Learned estimates of DFT results for materials that may not exist (not calculations):

According to ML-r2SCAN+rVV10, a neutral nitrogen vacancy (V_N) in Sc₃MoN₄ (P2/c, #13) (nitrogen-rich environment) has a defect formation enthalpy ΔH_f of 3.1 eV. According to ML-r2SCAN, a neutral Al vacancy in Mn2AlB2 (Cmmm) (Al-rich) has a defect formation enthalpy ΔH_f of 2.5 eV. According to ML-r2SCAN, a neutral nitrogen vacancy (V_N) in BeThN₂ (I4₁/amd, #141) (nitrogen-rich environment) has a defect formation enthalpy ΔH_f of 3.3 eV. At the ML-r2SCAN level, a neutral Dy vacancy in Dy5S7 (C2/m) (Dy-rich) shows a defect formation enthalpy ΔH_f of 3.1 eV. At the ML-r2SCAN level, a neutral niobium vacancy (V_Nb) in Ti₂NbGe₆ (C222, #21) (niobium-rich environment) shows a defect formation enthalpy ΔH_f of 3.2 eV. At the ML-r2SCAN+rVV10 level, a neutral As vacancy in Ga5As4P (R3m) (As-rich) shows a defect formation enthalpy ΔH_f of 3.7 eV. At the ML-r2SCAN level, a neutral phosphorus vacancy (V_P) in Zr₃Au₄P₄ (P1̄, #2) (phosphorus-rich environment) shows a defect formation enthalpy ΔH_f of 1.9 eV. At the ML-r2SCAN level, a neutral selenium vacancy (V_Se) in GaTi₄Se₆ (Cmcm, #63) (selenium-rich environment) shows a defect formation enthalpy ΔH_f of 3.4 eV. According to ML-r2SCAN+U, a neutral oxygen vacancy (V_O) in Sr₆Ni₅O₁₅ (P321, #150) (oxygen-rich environment) has a defect formation enthalpy ΔH_f of 1.2 eV. At the ML-r2SCAN level, a neutral nickel vacancy (V_Ni) in La₃Ni₁₃B₂ (P6/mmm, #191) (nickel-rich environment) shows a defect formation enthalpy ΔH_f of 1.0 eV. According to ML-r2SCAN, a neutral tellurium vacancy (V_Te) in ordered Hg₀.₅Mg₀.₅Te (R3̄m, #166) (tellurium-rich environment) has a defect formation enthalpy ΔH_f of 1.0 eV. At the ML-r2SCAN+rVV10 level, a neutral magnesium vacancy (V_Mg) in Mg₂ScCr₃S₈ (R3̄m, #166) (magnesium-rich environment) shows a defect formation enthalpy ΔH_f of 5.4 eV. According to ML-r2SCAN, a neutral silicon vacancy (V_Si) in Na₂SiSe₃ (Cmc2₁, #36) (silicon-rich environment) has a defect formation enthalpy ΔH_f of 2.8 eV. At the ML-r2SCAN+rVV10 level, a neutral sulfur vacancy (V_S) in Au₂SiS₃ (Cmc2₁, #36) (sulfur-rich environment) shows a defect formation enthalpy ΔH_f of 1.9 eV. According to ML-r2SCAN, a neutral Zr vacancy in YZr3IO8 (P21212) (Zr-rich) has a defect formation enthalpy ΔH_f of 9.4 eV. According to ML-r2SCAN+U, a neutral oxygen vacancy (V_O) in Cd₉Co₃B₈O₂₄ (P1, #1) (oxygen-rich environment) has a defect formation enthalpy ΔH_f of 4.5 eV. According to ML-r2SCAN, a neutral niobium vacancy (V_Nb) in CuNb₈Si₂S₁₆F₆ (R3m, #160) (niobium-rich environment) has a defect formation enthalpy ΔH_f of 5.0 eV. At the ML-r2SCAN level, a neutral cobalt vacancy (V_Co) in Nb₁₂Cr₄Co₂C₃ (P4/mmm, #123) (cobalt-rich environment) shows a defect formation enthalpy ΔH_f of 2.0 eV. At the ML-r2SCAN level, a neutral oxygen vacancy (V_O) in InGeAsO₆ (P312, #149) (oxygen-rich environment) shows a defect formation enthalpy ΔH_f of 4.3 eV. According to ML-r2SCAN, a neutral oxygen vacancy (V_O) in CuGa₂Se₄O₁₆ (P1̄, #2) (oxygen-rich environment) has a defect formation enthalpy ΔH_f of 1.1 eV. According to ML-r2SCAN, a neutral oxygen vacancy (V_O) in FeMn₇O₁₂ (Im3̄, #204) (oxygen-rich environment) has a defect formation enthalpy ΔH_f of 3.6 eV. At the ML-r2SCAN+U level, a neutral selenium vacancy (V_Se) in SrNi(SeO₄)₂ (R3̄, #148) (selenium-rich environment) shows a defect formation enthalpy ΔH_f of 6.4 eV. At the ML-r2SCAN level, a neutral manganese vacancy (V_Mn) in MnCSc₂ (P4/mmm, #123) (manganese-rich environment) shows a defect formation enthalpy ΔH_f of 1.3 eV. At the ML-r2SCAN level, a neutral Ca vacancy in Na2CaCd2 (I4/mmm) (Ca-rich) shows a defect formation enthalpy ΔH_f of 1.4 eV.